Approximate values from a learned model (not calculations):

According to ML-r2SCAN with HSE06's shift, amorphous YPSe (atomic ratio Y:P:Se = 31:9:60) (remark: a learned potential made the glass; this method failed a lab check) has an estimated Tauc gap energy ET of 2.26 eV.

At the ML-r2SCAN with HSE06's shift level, amorphous Ba23.8Al13.2Nb5.5O57.4 (remark: a learned potential made the glass; this method failed a lab check) shows an estimated Tauc gap energy ET of 4.73 eV.

At the ML-r2SCAN with HSE06's shift level, amorphous B31.9Mg13O43.5N11.6 (remark: a learned potential made the glass; this method failed a lab check) shows an estimated Tauc gap energy ET of 5.69 eV.

According to ML-r2SCAN with HSE06's shift, amorphous Sr37.6Zr8.3O54.1 (remark: a learned potential made the glass; this method failed a lab check) has an estimated Tauc gap energy ET of 4.30 eV.

According to ML-r2SCAN with HSE06's shift, amorphous Ti22.7La5.3Nb5.3O66.7 (remark: a learned potential made the glass; this method failed a lab check) has an estimated Tauc gap energy ET of 4.15 eV.

According to ML-r2SCAN with HSE06's shift, amorphous Te24.9Zn6.8Ge3.9O64.4 (remark: a learned potential made the glass; this method failed a lab check) has an estimated Tauc gap energy ET of 3.73 eV.

According to ML-r2SCAN with HSE06's shift, amorphous La57Ta22Pd21 oxide (remark: a learned potential made the glass; this method failed a lab check) has an estimated Tauc gap energy ET of 3.98 eV.

According to ML-r2SCAN with HSE06's shift, amorphous Si26.9B5.8P1.4O65.9 (remark: a learned potential made the glass; this method failed a lab check) has an estimated Tauc gap energy ET of 8.18 eV.

According to ML-r2SCAN with HSE06's shift, melt-quenched amorphous (HfO₂)₀.₇₈(ZnO)₀.₁₆(SiO₂)₀.₀₆ (remark: a learned potential made the glass; this method failed a lab check) has an estimated Tauc gap energy ET of 5.36 eV.

According to ML-r2SCAN with HSE06's shift, amorphous Hf51Y30Ta19 oxide (remark: a learned potential made the glass; this method failed a lab check) has an estimated Tauc gap energy ET of 5.08 eV.

At the ML-r2SCAN with HSE06's shift level, amorphous SnInGeSb (atomic ratio Sn:In:Ge:Sb = 37:8:37:18) (remark: a learned potential made the glass; this method failed a lab check) shows an estimated Tauc gap energy ET of 0.27 eV.

According to ML-r2SCAN with HSE06's shift, amorphous TeS (atomic ratio Te:S = 12:88) (remark: a learned potential made the glass; this method failed a lab check) has an estimated Tauc gap energy ET of 1.81 eV.

At the ML-r2SCAN with HSE06's shift level, amorphous P16.6Si12.9La1.2O69.2 (remark: a learned potential made the glass; this method failed a lab check) shows an estimated Tauc gap energy ET of 7.07 eV.

At the ML-r2SCAN with HSE06's shift level, amorphous Ta21.8Mg11.8O66.4 (remark: a learned potential made the glass; this method failed a lab check) shows an estimated Tauc gap energy ET of 4.85 eV.

According to ML-r2SCAN with HSE06's shift, amorphous SiAsSe (atomic ratio Si:As:Se = 20:42:38) (remark: a learned potential made the glass; this method failed a lab check) has an estimated Tauc gap energy ET of 1.63 eV.

According to ML-r2SCAN with HSE06's shift, amorphous Mg25.8Al15.1Si3.6O55.6 (remark: a learned potential made the glass; this method failed a lab check) has an estimated Tauc gap energy ET of 4.83 eV.

According to ML-r2SCAN with HSE06's shift, amorphous Ta19.3Ge10.8O69.9 (remark: a learned potential made the glass; this method failed a lab check) has an estimated Tauc gap energy ET of 4.92 eV.

At the ML-r2SCAN with HSE06's shift level, amorphous Sb23Ge33S29Si15 (remark: a learned potential made the glass; this method failed a lab check) shows an estimated Tauc gap energy ET of 0.61 eV.

According to ML-r2SCAN with HSE06's shift, amorphous Sn20.8In11.6Hf2.8O64.7 (remark: a learned potential made the glass; this method failed a lab check) has an estimated Tauc gap energy ET of 2.39 eV.

At the ML-r2SCAN with HSE06's shift level, amorphous Cu67Ti33 oxide (remark: a learned potential made the glass; this method failed a lab check) shows an estimated Tauc gap energy ET of 3.60 eV.

At the ML-r2SCAN with HSE06's shift level, amorphous Si26Al6.2Li4.4O63.4 (remark: a learned potential made the glass; this method failed a lab check) shows an estimated Tauc gap energy ET of 6.99 eV.

At the ML-r2SCAN with HSE06's shift level, amorphous NiAsSe (atomic ratio Ni:As:Se = 17:26:57) (remark: a learned potential made the glass; this method failed a lab check) shows an estimated Tauc gap energy ET of 1.56 eV.

According to ML-r2SCAN with HSE06's shift, amorphous AgInSe (atomic ratio Ag:In:Se = 19:10:71) (remark: a learned potential made the glass; this method failed a lab check) has an estimated Tauc gap energy ET of 0.77 eV.

At the ML-r2SCAN with HSE06's shift level, amorphous MgSiTeS (atomic ratio Mg:Si:Te:S = 29:15:34:22) (remark: a learned potential made the glass; this method failed a lab check) shows an estimated Tauc gap energy ET of 2.02 eV.